Output of a DFT surrogate for known or invented materials

ML-r2SCAN+rVV10 run on glassy (WO₃)₀.₇(HfO₂)₀.₃ (remark: a learned potential made the glass) finished: mass per unit volume = 6.09 g/cm^3